{"compound": "trigonal HfPt₅Be", "space_group": "P321", "method": "ML-r²SCAN, quasi-harmonic to first order", "r2SCAN-calculated average linear thermal expansivity at T = 300 K [10⁻⁶/K]": 8.7}
{"compound": "monoclinic Pd₃Au₂Zn₂", "space_group": "C2/m", "method": "ML-r2SCAN", "shear modulus of elasticity [GPa]": 37.6}
{"compound": "PrMg₂(111) deposited on Zr₃AlN(001)", "method": "ML-r²SCAN+rVV10", "remark": "this method failed a lab check", "work of separation [J/m2]": 2.22}
{"compound": "β-Ga₁.₅Al₀.₅O₃/β-Ga₀.₇₅Al₁.₂₅O₃ heterostructure, pseudomorphic on β-Al₀.₅Ga₁.₅O₃(2̄01)", "method": "an ML model of a dielectric-dependent hybrid+SOC", "remark": "this method failed a lab check", "conduction-band edge of β-Al₁.₂₅Ga₀.₇₅O₃ above that of β-Al₀.₅Ga₁.₅O₃ [eV]": 0.71}
{"compound": "monoclinic Ba₃Au₃Zn", "space_group": "C2/m", "method": "ML-r2SCAN", "B0 [GPa]": 34.0}
{"compound": "Mn2SiSnO6", "space_group": "Pm", "method": "ML-r²SCAN+U", "effective mass of holes [m0]": 5.5}
{"compound": "Ta₁₆.₇Te₁₂.₃Bi₁.₉O₆₉.₁ glass", "method": "ML-r²SCAN+rVV10", "remark": "a learned potential made the glass", "E [GPa]": 68}
{"compound": "Ce(111) deposited on ZrC(001)", "method": "ML-r²SCAN+rVV10", "remark": "this method failed a lab check", "work of separation [J/m2]": 2.43}
{"compound": "HoGePtRh", "space_group": "Pca21", "system": "(010) surface", "method": "ML-r2SCAN", "vacuum work function [eV]": 3.95}
{"compound": "monoclinic Sr₁₄Ga₇B₂C₈O₄₃", "space_group": "P2₁/c", "method": "ML-r²SCAN and HSE06", "static dielectric constant": 13.0}
{"compound": "monoclinic Ba₆La₂Bi₃Sb₃", "space_group": "C2", "system": "(100) facet", "method": "ML-RPBE", "adsorption energy of CH₃ calculated with the RPBE functional [eV]": 0.98}
{"compound": "Zr3Ag4Y2", "space_group": "Cccm", "method": "ML-r²SCAN+rVV10, quasi-harmonic to first order", "r2SCAN-calculated average linear thermal expansivity at T = 300 K [10⁻⁶/K]": 10.8}
{"compound": "triclinic SrB₂V₄O₁₆", "space_group": "P1̄", "method": "ML-r²SCAN and HSE06", "ε∞": 3.36}
{"compound": "CuScS₂(112̄0) deposited on KCuO₂(010)", "method": "ML-r²SCAN+rVV10", "remark": "this method failed a lab check", "work of separation [J/m2]": 0.43}
{"compound": "TaO(BO3)", "space_group": "Imma", "system": "(100) surface, from the bulk band edges", "method": "ML-HSE06", "valence band maximum below the vacuum level [eV]": 8.49}
{"compound": "Ti₃SiC₂ contact to GaAs(110)", "method": "ML-r2SCAN", "interfacial energy per unit area (γ_int) [J/m2]": -0.72}